Estimates, from a fitted model

For each compound: ML-estimated fundamental gap [eV]; ML-estimated Debye temperature θ_D [K]; ML-estimated total thermal conductivity [W/m·K]
Li0.02Ga2Cu0.98S3.5 | 2.42, 330, 3.4
As₂Te₂.₈₅Se₀.₁₅ | 0.68, 183, 0.9
SnCdAg₂Se₄ | 1.05, 167, 0.8
CaSiAs₂ | 1.53, 274, 5.0
GdBiBa₃S₆ | 2.03, 224, 0.65
CdSb₀.₉N₀.₁ | 0.44, 174, 1.3
Cu0.05Ba1.95Sb7HO14 | 2.30, 230, 1.3
Ba₅O₁₈Te₃Zn₄ | 3.74, 367, 2.0
Sc₂Ba₃TeO₉ | 4.10, 507, 4.1
tetragonal CuInSiSe₄ (space group No. 82) | 1.95, 226, 1.6
LaH₂FO₂ | 6.30, 355, 2.4
InGeSbSe | 0.58, 183, 2.8
K2Pb3Te3O9F2 | 3.55, 203, 0.9
Cu2.1Zn1.02Ge0.77Si0.1In0.1Se4 | 1.45, 262, 2.2
Ca4In2CN6 | 2.35, 380, 3.9
CoNbO₃ | 2.10, 462, 3.3
GeN₂C₂S₂ | 3.49, 204, 2.9
V₁.₉₁Mo₀.₀₉O₃ | 0.54, 590, 5.7
ZnKAsS₄ | 2.69, 221, 1.5
RbCl₀.₅₇Br₀.₄₃ | 7.48, 153, 2.0
NaSrMo₀.₀₃V₀.₉₇O₄ | 3.52, 403, 2.3
AlV4Se8 | 0.18, 295, 2.0
LiCuO4 (space group Cmcm) | 1.49, 424, 4.8
Zn1.75Mg0.25W3O8 | 1.82, 418, 4.6
HoMnVO5 | 1.83, 416, 2.5
GeSb₂O₃F₂ | 3.69, 253, 1.9
LaLiC₂N₄ | 4.32, 401, 3.7
WMo₃Gd₃S₁₂Cl₉ | 2.06, 196, 1.4
Sc2Cl3 | 0.86, 305, 2.1
TlAsSe₁.₅S₀.₅ | 1.50, 141, 0.55
Ge4C36H42 | 3.63, 255, 2.7
RbAg₅Ta₂S₈ | 2.47, 149, 0.53